Surrogate-model predictions

An Y atom occupying a Hf site paired with an extra, interstitial Fe atom in Hf0.5Zr0.5O2 in hafnia's polar orthorhombic form, with Hf and Zr in alternate (001) planes was studied in surrogate HSE06, where its complex binding energy, Y_Hf(-1) + Fe_i(+3) → Y_Hf–Fe_i(+2) equals 0.67 eV.

Within ML-HSE06, Ag on Si's site next to interstitial F in quartz (SiO2) (P3221) is found to have a binding energy when E_F lies at the conduction band's bottom of -1.34 eV.

An Al atom occupying a Hf site paired with a H interstitial in hafnon, HfSiO4 was studied in ML-predicted HSE06, where its binding energy (positive if they attract) (Al_Hf(0) + H_i(+1) → Al_Hf–H_i(+1)) equals 0.44 eV.

Within ML-HSE06, interstitial Cr adjacent to C occupying one O site in α-Al2O3 is found to have a pair binding energy at total charge +8 of -2.66 eV.

Within surrogate HSE06, the N_O substitutional defect and a single Li interstitial on neighbouring sites in bixbyite In2O3 is found to have a binding energy for all-neutral constituents of 1.19 eV.

N on the O sublattice as a nearest neighbour of the B_Sc substitutional defect in bixbyite Sc2O3 was studied in surrogate HSE06, where its pair binding energy at total charge +5 equals 2.13 eV.

Within ML-estimated HSE06, the Lu_Hf-Te_O complex in baddeleyite-type HfO2 is found to have a binding energy of the +5 complex of 1.78 eV.

Ti replacing a Si atom next to a Mn interstitial in diamond cubic Si (Fd-3m) was studied in ML-estimated HSE06, where its reaction energy gain for Ti_Si(0) + Mn_i(+2) → Ti_Si–Mn_i(+2) equals 0.46 eV.

Within ML-predicted HSE06, Sc on Y's site next to Si on Y's site in cubic Y2O3 (Ia-3) is found to have a neutral complex dissociation energy of 0.25 eV.

Ta on the Be sublattice as a nearest neighbour of the V_O defect in wurtzite BeO (P63mc) was studied in estimated HSE06, where its binding energy (positive if they attract) (between neutral defects) equals 3.47 eV.

Within ML-estimated HSE06, Si on Ga's site next to interstitial Na in cubic GaSb is found to have an equilibrium binding energy at the valence band's top of -0.26 eV.

Within surrogate HSE06, a complex of Cl at an interstitial site and the In-on-Ga substitution at nearest-neighbour separation in zinc-blende GaP is found to have a binding energy (attraction positive) for In_Ga(0) + Cl_i(+1) → In_Ga–Cl_i(+1) of 0.09 eV.